Estimates, from a fitted model

ML-estimated bulk modulus B [gigapascals]:
Ni₂OF₂: 130
La₆SO₁₂ (R-3): 120
SmLu0.94Sc0.06O3: 160
Pd₀.₉₆Hg₀.₀₄: 180
Co₀.₉₈Mn₀.₀₂CO₃: 130
Zr₂N: 160
VNi0.4Mn0.6: 150
GdGaSi₂O₇: 150
EuFeS₃: 63
CS: 4.1
Ti₃Ge: 120
HoTiMo: 90
LiLa: 24
bismuth phosphide: 44
InCrS₃: 64
CP₂O₇: 36
NaGe₃CoO₈ (P-1): 79
fluorine (Cmce): 3.9
Mo₂WC₃: 380
BaH₇C₂SbS₈: 14
CsF₀.₉₆H₀.₀₄: 24
Cr₂PbO₄ (P1): 130
LuZn₂O₄: 150
Al₃Fe₂: 140
Rh0.95Mn0.045Mg0.0043Ni0.0008CO3: 130
Mn3CdSi4O12: 110
CsErMo₂O₈: 40
Ba2SrLa6Se12: 57
La4P3: 78
Fe₃B₂: 220
CoSnSe3: 37
Sb₅.₃Mo₃Te₁.₇: 110